# Approximate values from a learned model for known or invented materials (not simulated directly)

crystal, symmetry, system, method, remark, result
alpha-hafnium diantimonide(001) surface, -, -, ML-r2SCAN, -, WF 4.49 eV
"PdP2O6(010) [Pmna] with a Ta2N(10-10) [P-31m] overlayer, lattice match 2", -, -, ML-r2SCAN+rVV10 with HSE06 band edges, this method failed a lab check, n-type Schottky barrier 1.94 eV
ScTa electrode on amorphous Al2O3, -, -, ML-r2SCAN, a learned potential made the glass; this method failed a lab check, EWF 3.46 eV
trigonal Ba1 Be1 O2(01-12) surface, #152, -, an ML model of the study of adsorption in HSE06 (starting from r2SCAN's structures), -, F adsorption energy (HSE06) -0.31 eV
P-4m2 InGaAs2(100) [zincblende (110)] on Ibam Ba2ZnBi2(011), -, -, ML-r2SCAN+rVV10, this method failed a lab check, ideal work of separation 0.76 J/m²
orthorhombic Cr1 Fe7 Ga2 In14 Si8(011) surface, #25, -, ML-r2SCAN, -, WF 4.26 eV
cubic Te1 W1, #221, -, ML-r2SCAN, -, estimated band gap 0.00 eV
orthorhombic Cl4 Cs1 Re1, #40, -, ML-HSE06, -, estimated band gap 1.93 eV
tetragonal Bi3 Ca2 Rh4 Zn1, #115, -, ML-r2SCAN, -, shear modulus μ 19.7 GPa
tetragonal Al1 Ga2 Sb3, #119, Be at the Al position, ML-DD-RSH-CAM, further charges may be stable, acceptor ionization energy (0/−1) 0.00 eV
Sc3Zr3N4, C2/m, -, ML-r2SCAN, -, estimated band gap 0.00 eV
a-SiO2/a-HfO2 heterostructure with a ternary oxide interlayer of 75 cation% Sm and 25 cation% Ta, -, -, ML-r2SCAN, a learned potential made the glass; this method failed a lab check; the HfO2 is largely crystalline, threshold voltage shift ΔV_th -0.357 V
non-crystalline Te4S, -, -, ML-r2SCAN+rVV10, a learned potential made the glass, energy of formation 0.13 eV per atom
hexagonal Al1 In1 O3, #194, "Ti at the Al position, in the growth environment that most promotes this defect", ML-r2SCAN with HSE06 band edges, further charges may be stable, defect formation energy with E_F halfway between the VBM and CBM -0.60 eV
non-crystalline Zr31.3Sr3.1O65.6, -, -, ML-r2SCAN, a learned potential made the glass, static relative permittivity ε_r 22.7
triclinic ordered Hf0.875Zr0.125O2, #2, "F at the O position, in the growth environment that most promotes this defect", ML-r2SCAN with HSE06 band edges, further charges may be stable, defect formation energy with E_F halfway between the VBM and CBM -1.41 eV